Surrogate-model predictions

1. P-3m1 TiTe2(0001) on P-3m1 Sb2Te(0001): ML-r2SCAN+rVV10 ideal work of separation (W_sep) 0.3 J/m^2